Ca (Im-3m), dilute Ag solute by ML-r2SCAN -> heat of solution with respect to the pure elemental solute 0.12 eV
crystalline TiV gate on ZrO<sub>2</sub>, interfacial oxygen 4.5 nm⁻² by ML-r2SCAN (remark: a learned potential made the glass) -> unrelaxed W<sub>sep</sub> 4.07 J/m^2
cooperite (platinum monosulfide), N<sub>S</sub> center, defect formation energy minimized over growth conditions by ML-r2SCAN with HSE06 band edges (remark: further charges may be stable) -> defect formation enthalpy with the Fermi energy at midgap 3.07 eV
TmOF (P21/c), F vacancy by ML-HSE06 (remark: further charges may be stable; 4f levels left out) -> E(0/-) - E<sub>VBM</sub> 5.62 eV